CrCsMg₈S₅Te₇ [P2₁/c, no. 14], T/K = 300 | ML-r2SCAN+rVV10 | lattice thermal conductivity κ_l in the absence of isotopic disorder: 0.83 W/m·K
ZrSiO₄(101)–Pt(001) interface | ML-r2SCAN+rVV10 with HSE06 band edges | n-type SBH: 3.61 eV
GaAl2SI5 [P-1] | ML-r²SCAN | ion-clamped dielectric constant (r²SCAN): 4.01
Ca₃N₂PtV₂ [R-3m, no. 166] | ML-r²SCAN | bulk modulus K: 91 GPa
Bi₄Er₈NaSb₆(001) [I4/mmm, no. 139] | ML-RPBE | work function: 3.29 eV
Bi₂O₂Te(101) [I4/mmm]/CuAlSe₂(110) [I-42d] | ML-r2SCAN+rVV10 with HSE06 band edges | valence band offset E_v(Bi₂O₂Te) − E_v(CuAlSe₂): 0.29 eV
Na(110) on PtCoO2(01−12) (delafossite structure) | ML-r2SCAN+rVV10 (remark: this method failed a lab check) | ideal work of separation: 1.85 J/m^2
Nd7Mo7O30 [R-3] | ML-r2SCAN+U | hole effective mass: 12.4 m0
Al₂MnSn [P4/mmm, no. 123], Sn–Mn antisite pair, charge: 0 | ML-r²SCAN | site-exchange energy for two neighboring atoms: 1.42 eV
F₈Na₂Sn [C2/c, no. 15] | ML-r²SCAN (remark: without LO-TO splitting) | highest phonon wavenumber at q = 0 (without LO–TO splitting): 659 cm^-1
In₂Se₄Te [P-1, no. 2] | ML-r²SCAN (remark: without LO-TO splitting) | highest phonon wavenumber at q = 0 (without LO–TO splitting): 231 cm^-1
B₆HfNbSc [Pmma, no. 51] | ML-r²SCAN | formation energy per atom: -0.96 eV per atom
Ni2B on AlGaAs2(110) | ML-r2SCAN with HSE06 band edges (remark: this method failed a lab check) | n-type SBH: 0.82 eV
largely disordered PbRh on amorphous HfO2 | ML-r²SCAN (remark: a learned potential made the glass) | work per unit area to separate the interface without relaxation: 0.54 J/m^2
H₃Li₂Pd₂Si [Pnma, no. 62] | ML-r²SCAN | intrinsic resistivity at 300 K: 17.1 μΩ·cm
K2CsInP2 [Ibam] | ML-r2SCAN and r2SCAN+rVV10 | ε(0): 12.2
H₁₇PS₂₂ [P2₁, no. 4] | ML-HSE | estimated band gap: 3.51 eV
MgIn₂S₄(100) [Fd-3m]/BaSnO₃(100) [Pm-3m] | ML-r2SCAN+rVV10 with HSE06 band edges | valence band offset E_v(MgIn₂S₄) − E_v(BaSnO₃): 0.68 eV
P₄SSc₅ [I4/m, no. 87] | ML-r²SCAN | formation energy per atom: -1.83 eV per atom
ordered LiGa₀.₅Al₀.₅Te₂ [I-4, no. 82], V_Al, at the chemical potential limit most favorable to the defect | ML-r2SCAN+rVV10 with HSE06 band edges (remark: further charges may be stable) | formation energy with the Fermi level at midgap: 1.84 eV
Ba₃Cs₂Mn₈O₂₅Sb₃ [P-1, no. 2] | ML-r²SCAN (remark: without LO-TO splitting) | highest phonon wavenumber at q = 0 (without LO–TO splitting): 744 cm^-1
Al₂O₃-SiO₂-SrO glass (33.5 mol% SrO and 29 mol% Al₂O₃, balance SiO₂) | ML-r2SCAN with HSE06's shift (remark: a learned potential made the glass; this method failed a lab check) | estimated Tauc band gap: 5.90 eV
amorphous SiO₂/HfO₂ with a mixed-oxide dipole layer (50% Ca, 50% Mo) | ML-r²SCAN (remark: a learned potential made the glass; this method failed a lab check; the HfO2 is largely crystalline) | ΔV_th: -0.518 V
Sb₂AsS₂(20-1) [C2/m]/MoTe₂(0001) [P6₃/mmc] | ML-r2SCAN+rVV10 with HSE06 band edges | valence band offset E_v(Sb₂AsS₂) − E_v(MoTe₂): 0.67 eV
Au2HfGa [I4/mmm] | ML-r²SCAN | estimated band gap: 0.00 eV
LiTaMo5Se12 [P3c1] | ML-r2SCAN+rVV10 | shear modulus: 30.4 GPa
Al₈Nb₄Tb(001) [I4/mmm, no. 139] | ML-r²SCAN | surface formation energy: 2.01 J/m^2
Zn(0001) contact to single-layer GaTe | ML-r2SCAN+rVV10 with HSE06 band edges (remark: this method failed a lab check) | n-type SBH: 0.61 eV
TiV7Ge20MoN6 [P4/nmm] | ML-r²SCAN | bulk modulus K: 156 GPa
ZrSiSe contact to single-layer GaS | ML-r2SCAN+rVV10 | energy per unit area to separate the interface into unrelaxed slabs: 0.25 J/m^2
RbNdS₂(10-14) [R-3m] grown on Pt₂Si(10-10) [P-62m] | ML-r2SCAN+rVV10 (remark: this method failed a lab check) | ideal work of separation: 1.32 J/m^2
Ga₄PdSc₅ [P4/mmm, no. 123] | ML-r²SCAN | shear modulus: 35.8 GPa